Throughout this document, values are a machine-learned model's estimates of what the named functional would produce, not calculations or measurements. Some random noise has been added.

With estimated HSE06, the pairwise binding energy for the Pt interstitial next to a single Pt interstitial in SiGe, ordered as zinc blende (the real alloy is random) (remark: all defects neutral) is 0.9 eV.
At the estimated r2SCAN level, the impurity-modified work of separation for a film of TiN(001) on Ta2C(01-12) (anti-CdI2 structure) with 7.4 atoms of Mg per square nanometre at the interface (remark: not checked against measurements) is about 0.58 J/m2.
In the case of As occupying one Ge site at an interface site in the Ir2Si/Ge(111) stack (remark: an idealized interface), the segregation energy from estimated r2SCAN is -0.70 eV.
Checked the estimated HSE06 defect-defect binding energy for the first-neighbour pair formed by the Zn_Ge substitutional defect and an extra Au atom between lattice sites in SiGe (F-43m) (remark: all defects neutral) and got 1.59 eV.
